Predictions of a model fitted to DFT for materials that may not exist (not first-principles results)

At the ML-r2SCAN+rVV10 level, SnO₂–ZrO₂–ZnO–HfO₂ glass (45 mol% SnO₂, 25 mol% ZrO₂, 22 mol% ZnO, 8 mol% HfO₂) (remark: a learned potential made the glass) shows an E-modulus of 126 GPa.
At the ML-r2SCAN+rVV10 level, Al3Sc(111) on Ti-ended CaTiO3(010) (orthorhombic perovskite structure) (remark: this method failed a lab check) shows an ideal work of separation of 1.47 J m⁻².
According to ML-r2SCAN with HSE06 band edges, ErPt₂/diamond (110) (remark: this method failed a lab check; 4f levels left out) has a Φ_Bn of 4.12 eV.
According to an ML model of the study of adsorption in HSE06 (starting from r2SCAN's structures), the (110) surface of In2SiS (I-42d) has an energy of adsorption of CO from the Heyd–Scuseria–Ernzerhof (HSE06) functional of -0.43 eV.
According to ML-r2SCAN+rVV10, ZnScInSe4 (R3m) has an electron effective mass m* of 0.212 m_e.
At the ML-r2SCAN+rVV10 level, amorphous Zn51Ti24Ba17Ta8 oxide (remark: a learned potential made the glass) shows an E-modulus of 78 GPa.
At the ML-r2SCAN meta-GGA level, Sc8Sb2TeOI8 (P2/m) shows an estimated bandgap of 0.00 eV.
At the ML-r2SCAN meta-GGA level, GaGe₂TaO₈ (I-42m, no. 121) shows a low-frequency dielectric constant of 17.9.
At the ML-r2SCAN meta-GGA level, In₃Ni/a-SiO₂ (remark: a learned potential made the glass; this method failed a lab check) shows an EWF of 4.08 eV.
According to ML-r2SCAN meta-GGA, Sc₄SiO₈ (Pnma, no. 62) has an electron effective mass m* of 2.65 m_e.
At the ML-r2SCAN+rVV10 level, K₇O₂IBr₂ (I4/mmm, no. 139) shows an effective mass of a hole (m*_h) of 1.80 m_e.
At the ML-r2SCAN meta-GGA level, CaSc₄Nb₅Al₅W (P1, no. 1) shows an unscreened plasma frequency of 2.07 eV.
According to ML-r2SCAN with HSE06's shift, Te₅₁Ge₂₈Hf₂₁ glass (remark: a learned potential made the glass; this method failed a lab check) has an estimated Tauc gap of 1.02 eV.
At the ML-r2SCAN meta-GGA level, CaRhGe (R32) shows an estimated bandgap of 0.00 eV.
According to ML-r2SCAN with hybrid band edges, a-Hf₀.₆Ga₀.₄O₁.₈ deposited on ML WSe₂ (remark: a learned potential made the glass; this method failed a lab check) has a conduction band offset ΔE_c (positive if lower in WSe₂) of 0.91 eV.
At the ML-r2SCAN meta-GGA level, ZrIrBe (P3m1, no. 156) (remark: without LO-TO splitting) shows a highest-frequency Γ mode without LO–TO splitting of 522 cm⁻¹.